Within ML-r2SCAN meta-GGA, amorphous BO₀.₈₇₉N₀.₄₁₄ (remark: a learned potential made the glass) is found to have a low-frequency dielectric constant of 4.15.
Within ML-r2SCAN meta-GGA, amorphous Hf85Mg15 oxynitride with 81% N (remark: a learned potential made the glass) is found to have a low-frequency dielectric constant of 24.6.
Within ML-r2SCAN meta-GGA, amorphous Y56Sb44 oxide (remark: a learned potential made the glass) is found to have a low-frequency dielectric constant of 16.7.
Within ML-r2SCAN meta-GGA, amorphous 66.7ZnO–21.3Ga₂O₃–12In₂O₃ (mol%) (remark: a learned potential made the glass) is found to have a low-frequency dielectric constant of 13.0.